These calculated values have been blurred a little, so none is exact

## monoclinic HfO2 (P21/c), F on O's site next to N on O's site
approximate HSE results
complex binding energy (positive = bound) for neutral pair from neutral constituents: 4.19 eV